# Machine-learning estimates for real and hypothetical materials

With ML-HSE06, we obtain for a (31-1)-oriented surface of AgBi3S5 (silver bismuth sulfide) in C2/m (from the bulk band edges) an ionization potential of 5.04 eV.